C4H7PO2S2 (Fdd2) by ML-r²SCAN+rVV10 → electron band mass 3 m_e
sodium uranium scandium nitride Na$_{4}$U$_{3}$ScN$_{8}$ (#166) by ML-r²SCAN → electron band mass 7 m_e
Mg$_{3}$O$_{2}$S (#26) by ML-r²SCAN+rVV10 → electron band mass 0.3 m_e
barium tantalum sulfide BaTa$_{2}$S$_{6}$ (#62), carriers: electrons by ML-HSE06 with spin-orbit coupling where it matters, over all directions → electron band mass 0.9 m_e
barium lead oxide Ba$_{4}$Pb$_{3}$O$_{10}$ (#42) by ML-r²SCAN → electron band mass 0.3 m_e
NaLi3Ti2TcS2Cl12 (P-1) by ML-r²SCAN → electron band mass 10 m_e
calcium zirconium nitride Ca$_{4}$ZrN$_{4}$ (#2) by ML-r²SCAN, without spin-orbit coupling, over all directions → electron band mass 0.5 m_e
Fr$_{2}$TeS$_{2}$ (#36) by ML-r²SCAN+rVV10 → electron band mass 0.6 m_e
aluminum zirconium oxide Al$_{2}$Zr$_{2}$O$_{7}$ (#15) by ML-r²SCAN, without spin-orbit coupling, over all directions → electron band mass 1.9 m_e
LiInSc4O8 (F-43m) by ML-r²SCAN → electron band mass 0.6 m_e
rhombohedral rubidium lithium scandium oxide RbLi2Sc3O6 (R3m) by ML-r²SCAN+rVV10 → electron band mass 1.2 m_e
C$_{7}$H$_{6}$Cl$_{2}$OS (#146) by ML-r²SCAN → electron band mass 5 m_e
Mn$_{4}$Mg$_{4}$Ca$_{3}$BaGe$_{2}$P$_{6}$ (#2) by ML-r²SCAN+rVV10 → electron band mass 1.1 m_e
tantalum cobalt tin sulfide Ta$_{3}$Co$_{3}$Sn$_{2}$S$_{15}$ (#5) by ML-r²SCAN+rVV10 → electron band mass 1.4 m_e
C$_{12}$H$_{34}$Cl$_{2}$N$_{4}$O$_{2}$As$_{2}$Pt (#2) by ML-r²SCAN+rVV10 → electron band mass 4 m_e
C$_{16}$H$_{22}$N$_{2}$ (#2) by ML-r²SCAN+rVV10 → electron band mass 4 m_e
thallium cobalt zirconium selenide TlCoZrSe$_{3}$ (#11) by ML-r²SCAN → electron band mass 1.1 m_e
MgAl2SiP4 (P-1) by ML-r²SCAN → electron band mass 0.4 m_e
copper titanium selenide Cu$_{4}$TiSe$_{4}$ (#215) by ML-r²SCAN → electron band mass 1.5 m_e
Pt$_{3}$Rb$_{3}$Fr$_{3}$Se$_{2}$O$_{16}$ (#36) by ML-r²SCAN → electron band mass 6 m_e
C$_{8}$H$_{16}$Ge$_{2}$Al$_{8}$Be (#12) by ML-r²SCAN+rVV10 → electron band mass 1.0 m_e
nickel tin oxide NiSn$_{4}$O$_{8}$ (#6) by ML-r²SCAN+U → electron band mass 0.4 m_e
In$_{3}$IrB$_{4}$O$_{12}$ (#2) by ML-r²SCAN → electron band mass 0.6 m_e
SbAlO$_{3}$ (#62) by ML-r²SCAN+U → electron band mass 0.6 m_e